* trigonal Sr$_{3}$CaTh$_{2}$H$_{16}$ (P3$_{1}$21): ML-r²SCAN ε$_{inf}$ 4.79